Estimated by a model fitted to DFT

α-Al2O3, P at a site normally held by Al directly beside the Si_Al substitutional defect by ML-estimated HSE06 (remark: shallow levels aren't counted) -> +1/-1 level relative to the VBM 5.68 eV
wurtzite ZnO, complex of a B_Zn substitution and an oxygen vacancy by ML-estimated HSE06 -> binding energy (positive if they attract) (Fermi level at mid-gap) -0.05 eV
Nb (Im-3m), Ba on the Nb site paired with a Nb vacancy, bcc by ML-r2SCAN -> migration barrier 1.45 eV
Ag, F on interstitial sites, fcc by estimated r2SCAN -> rate-limiting migration barrier 0.32 eV
GeO2 (P42/mnm), diffusing As interstitials with charge +1, rutile by ML-r2SCAN -> rate-limiting migration barrier 0.88 eV
ZrO2 (P21/c), interstitial N atoms carrying total charge -1, monoclinic by estimated r2SCAN -> migration barrier 2.01 eV
cubic Sc2O3 (Ia-3), Si occupying one Sc site in the first coordination shell of a single Ge atom replacing Sc by surrogate HSE06 -> binding energy for Ge_Sc(-3) + Si_Sc(-1) → Ge_Sc–Si_Sc(-4) 0.33 eV
germanium, Pd_Ge-Ni_i pair by ML-predicted HSE06 (remark: shallow levels aren't counted) -> 0/-1 ionization level above the VBM 0.38 eV
α-quartz SiO2, Fe_Si-Na_i complex by ML-estimated HSE06 -> pair binding energy for a Fermi level at the conduction band's bottom 0.2 eV
bixbyite In2O3, one Li atom in place of a host In atom as a nearest neighbour of a single Li atom replacing In by estimated HSE06 (remark: shallow levels aren't counted) -> (+2/+1) level measured from the valence band maximum 0.05 eV
polar orthorhombic HfO2, In on Hf moving with a neighbouring V_Hf carrying total charge -5 by ML-estimated r2SCAN -> migration barrier 2.36 eV
zinc-blende GaP, first-neighbour pair formed by the Y_Ga substitutional defect and a single C interstitial by ML-HSE06 (remark: shallow levels aren't counted) -> +2/+1 thermodynamic level below the CBM 2.16 eV
ZnSe (F-43m), C atom at an interstitial site in charge state +4, zinc-blende by ML-r2SCAN -> migration barrier 1.51 eV
hafnon, HfSiO4, complex of substitutional germanium on the hafnium sublattice and substitutional tantalum on the hafnium sublattice by ML-HSE06 -> E_B (neutral) 0.18 eV
anatase TiO2 (I41/amd), C-on-O substitution as a nearest neighbour of substitutional Ba on the Ti site by ML-HSE06 -> E_B (neutral) 4.42 eV
SiC (P63mc), As migration by the interstitial mechanism, 4H, charge +1 by ML-predicted r2SCAN -> rate-limiting migration barrier 1.98 eV
diamond cubic Si (Fd-3m), silicon vacancy beside a bromine atom occupying a silicon site by estimated HSE06 (remark: shallow levels aren't counted) -> transition level above valence band (+2/+1) 0.23 eV
rock-salt MgO, titanium replacing a magnesium atom paired with titanium in place of one magnesium atom by ML-estimated HSE06 (remark: shallow levels aren't counted) -> transition level for +2/+1 relative to the VBM 4.3 eV
hexagonal La2O3, Y replacing a La atom beside a C atom occupying an O site by surrogate HSE06 -> energy released by the reaction C_O(+6) + Y_La(0) → C_O–Y_La(+6) 0.58 eV
wurtzite GaN (P63mc), single Be interstitial and the Y_Ga substitutional defect on neighbouring sites by ML-estimated HSE06 -> binding energy when E_F lies at the conduction band's bottom 0.37 eV
fluorite CaF2, complex of a Be atom at an interstitial site and a F_i interstitial by ML-predicted HSE06 (remark: shallow levels aren't counted) -> ε(+2/+1) above the valence band maximum 0.51 eV
fluorite CeO2, Sr_Ce substitution paired with an O vacancy by surrogate HSE06 -> equilibrium binding energy at mid-gap 0.94 eV
SnO (P4/nmm), interstitially diffusing Mn [0], tetragonal by ML-r2SCAN -> long-range migration barrier 0.61 eV
zinc-blende InP (F-43m), La at a site normally held by In immediately neighbouring the V_In defect by estimated HSE06 -> reaction energy gain for La_In(0) + v_In(0) → La_In–v_In(0) 0.54 eV
cubic Y2O3 (Ia-3), Zr on Y's site next to interstitial vanadium (V, which isn't a vacancy) by ML-estimated DFT-HSE06 (remark: shallow levels aren't counted) -> (-1/-2) charge transition level below the CBM 0.1 eV
bulk hexagonal BN, C on N's site next to Na on B's site by ML-predicted HSE06 (remark: shallow levels aren't counted) -> ε(-2/-3) referenced to the valence band edge 4.92 eV
zircon (ZrSiO4), Na replacing a Zr atom beside La at a Si site by ML-predicted HSE06 -> complex binding energy, La_Si(+1) + Na_Zr(0) → La_Si–Na_Zr(+1) 2.06 eV
bulk 2H-MoS2, Ti_Mo-Zr_Mo pair by surrogate HSE06 (remark: shallow levels aren't counted) -> E(-2/-3) − E_VBM 1.04 eV
HfZrO4 (Pc), complex of Mg replacing a Zr atom and the Hf vacancy, an ordered alloy by ML-estimated HSE06 (remark: shallow levels aren't counted) -> -3/-4 level below the conduction band minimum 3.46 eV
zinc-blende GaAs, nearest-neighbor pair of Re replacing a Ga atom and Cu in place of one Ga atom by ML-predicted HSE06 (remark: shallow levels aren't counted) -> -1/-2 level, VBM-referenced 1.18 eV
tetragonal SrTiO3, interstitial As, q = +3 by ML-HSE06 -> kinetic barrier to long-range diffusion 1.09 eV
cubic diamond (C), O occupying one C site next to substitutional N on the C site by ML-HSE06 -> binding energy (positive if they attract) (between neutral defects) 3.74 eV